Pb2O(SeO4) (space group C2/m), Pb migration by the vacancy mechanism, charge: 1, path: the easiest by ML-HSE06 on a learned potential's paths → migration barrier 1.14 eV
Rb₂CuB₁₂As₃ (space group Ccce), Cu vacancy (V_Cu) diffusion, ion charge: 1, path: the easiest by ML-HSE06 on a learned potential's paths → migration barrier 1.62 eV
SnSbF₅ (space group Cc), F vacancy (V_F) diffusion, ion charge: -1, path: the easiest by ML-r2SCAN on a learned potential's paths → migration barrier 0.14 eV
Y2MgZn2 (space group P4/mbm), Zn migration by the interstitial mechanism, path: the easiest by ML-r2SCAN on a learned potential's paths → migration barrier 0.39 eV
Mg₁₄GaSi (space group P-6m2), Si vacancy (V_Si) diffusion, path: the easiest by ML-r2SCAN on a learned potential's paths → migration barrier 1.30 eV
CdAl₃Sb₅ (space group C2), Al hopping between interstitial positions, ion charge: 3, path: the easiest by ML-r2SCAN+rVV10 on a learned potential's paths → migration barrier 0.64 eV
Y₃IrO₇ (space group Cmcm), Y vacancy (V_Y) diffusion, ion charge: 3, path: the easiest by ML-HSE06 on a learned potential's paths → migration barrier 1.77 eV
Cu₃Ge (space group Pmmn), Cu hopping between interstitial positions, path: the easiest by ML-r2SCAN on a learned potential's paths → migration barrier 0.03 eV
GaMnC₂ (space group P4/mmm), C vacancy (V_C) diffusion, path: the easiest by ML-r2SCAN on a learned potential's paths → migration barrier 1.32 eV
Ag₂InF₅ (space group Cmcm), F hopping between interstitial positions, ion charge: -1, path: the easiest by ML-r2SCAN on a learned potential's paths → migration barrier 0.23 eV
Rb₃AgS₂ (space group R-3c), Rb vacancy (V_Rb) diffusion, ion charge: 1, path: the easiest by ML-r2SCAN on a learned potential's paths → migration barrier 0.38 eV
Hf₃LaIn (space group Cmcm), Hf vacancy (V_Hf) diffusion, path: the easiest by ML-r2SCAN on a learned potential's paths → migration barrier 0.95 eV
BiNi₂O₂(AsO₄) (space group Pnma), Ni hopping between interstitial positions, ion charge: 2, path: the easiest by ML-HSE06 on a learned potential's paths → migration barrier 1.11 eV
Ga₃AsH₉C₅O₉ (space group I-4), Ga vacancy (V_Ga) diffusion, ion charge: 3, path: the easiest by ML-r2SCAN on a learned potential's paths → migration barrier 1.38 eV
WTe₉O₃₀ (space group R-3), O vacancy (V_O) diffusion, ion charge: -2, path: the easiest by ML-r2SCAN on a learned potential's paths → migration barrier 1.73 eV
Zn₃As₂O₈ (space group P-1), Zn vacancy (V_Zn) diffusion, ion charge: 2, path: the easiest by ML-r2SCAN on a learned potential's paths → migration barrier 0.88 eV